Surrogate-model predictions

| formula | method | remark | interfacial work of separation [J/m2] |
|---|---|---|---|
| Mo(100)/SrSn(111) interface | ML-predicted r2SCAN+rVV10 | - | 2.18 |
| CaO(001)–AgMg(110) interface | ML-predicted r2SCAN+rVV10 | this method failed a lab check: a work of adhesion's change between two substrates | 0.69 |
| TiAl(110)/YPd3(100) interface | ML-predicted r2SCAN+rVV10 | - | 4.87 |
| R-3m Y2C(0001) on I4/mcm Hf2Si(101) | ML-predicted r2SCAN+rVV10 | - | 2.39 |
| Ti3InN(110)/K(110) interface | ML-predicted r2SCAN+rVV10 | - | 1.08 |
| Pm-3n Mo3Ge(100) on Fm-3m ThGe(100) | ML-predicted r2SCAN+rVV10 | - | 2.71 |
| TaAs(103)/Rb2O(111) interface | ML-predicted r2SCAN+rVV10 | this method failed a lab check: work of separation | 0.52 |
| W2C(111)/Yb(100) interface | ML-predicted r2SCAN+rVV10 | - | 2.71 |
| MoC(10-10)/Rb2CaH4(001) interface | ML-predicted r2SCAN+rVV10 | this method failed a lab check: work of separation | 0.44 |
| Sr2ZnN2(110)/Ge(111) interface | ML-predicted r2SCAN+rVV10 | - | 1.55 |
| CrO2(110)/Ti2C(100) interface | ML-predicted r2SCAN+rVV10 | - | 6.51 |
| TbAs(100)/NiSb(10-11) interface | ML-predicted r2SCAN+rVV10 | - | 1.79 |
| TaN(11-20) [P-62m]/TiAlN2(001) [rock salt (100)] interface | ML-predicted r2SCAN+rVV10 | - | 3.88 |
| Co2MnAl(100)/Cu2CdSnS4(001) interface | ML-predicted r2SCAN+rVV10 | this method failed a lab check: work of separation | 2.16 |
| MgAg(110)/Pt(110) interface | ML-predicted r2SCAN+rVV10 | - | 3.74 |
| AlB2-type YSi2(11-20)/SrHCl(001) interface | ML-predicted r2SCAN+rVV10 | this method failed a lab check: work of separation | 0.41 |
| Al(111) on Nb2O5(100) (B-type pentoxide structure) | ML-predicted r2SCAN+rVV10 | this method failed a lab check: a work of adhesion's change between two substrates | 1.2 |
| Ti-terminated Ti2AlC(0001)–Be(0001) interface | ML-predicted r2SCAN+rVV10 | this method has passed no lab check, and failed one on pairs that react | 4.43 |
| Ca2Ta2O7(110)/Cu3VS4(110) interface | ML-predicted r2SCAN+rVV10 | - | 0.7 |
| CoPt(001)/BiF3(010) interface | ML-predicted r2SCAN+rVV10 | this method failed a lab check: work of separation | 0.95 |
| CoSi2(111)/TaO2(110) interface | ML-predicted r2SCAN+rVV10 | - | 1.54 |
| MoSi2(001)/RbNdSe2(0001) interface | ML-predicted r2SCAN+rVV10 | this method failed a lab check: work of separation | 0.27 |
| TbHg(110)/Ti6Ge5(110) interface | ML-predicted r2SCAN+rVV10 | - | 2.51 |
| Na(110)/LaPb3(100) interface | ML-predicted r2SCAN+rVV10 | - | 1.04 |
| Pd2Si(10-10)/Re(0001) interface | ML-predicted r2SCAN+rVV10 | - | 3.91 |
| P63mc Ru7B3(0001) on Fm-3m ZrO2(111) | ML-predicted r2SCAN+rVV10 | this method failed a lab check: work of separation | 2 |
| VC(001)–Pt(001) interface | ML-predicted r2SCAN+rVV10 | this method has passed no lab check, and failed one on pairs that react | 3.25 |
| P-3m1 Sc2C(0001) on P-3m1 ZrTe2(0001) | ML-predicted r2SCAN+rVV10 | - | 1.96 |
| R-3c Ni3C(10-14) on I-42m V3S(110) | ML-predicted r2SCAN+rVV10 | - | 3.76 |
| tetragonal PbTiO3(100)/AlInP2(001) [zincblende (100)] interface | ML-predicted r2SCAN+rVV10 | - | 1.19 |
| MnAl(201)/TiAl(101) interface | ML-predicted r2SCAN+rVV10 | - | 3.34 |
| Y4C5(010)/LaTe(100) interface | ML-predicted r2SCAN+rVV10 | - | 1.7 |